{"formula": "amorphous silicon-arsenic-sulfur (14 at.% Si, 10 at.% As and 76 at.% S)", "xc": "ML-HSE06", "remark": "a learned potential made the glass", "predicted gap without tail states [eV]": 3.25}
{"formula": "melt-quenched amorphous yttrium silicon lanthanum oxynitride (Y₀.₅₃Si₀.₄₄La₀.₀₃O₀.₈₆N₀.₅₇₃)", "xc": "ML-r2SCAN", "remark": "a learned potential made the glass", "predicted gap with tail states [eV]": 3.25}
{"formula": "amorphous Sb85Y15 oxide", "xc": "ML-r2SCAN", "remark": "a learned potential made the glass", "predicted gap with tail states [eV]": 2.57}
{"formula": "amorphous arsenic-antimony-selenium (11 at.% As, 17 at.% Sb and 72 at.% Se)", "xc": "ML-HSE06", "remark": "a learned potential made the glass", "predicted gap without tail states [eV]": 1.67}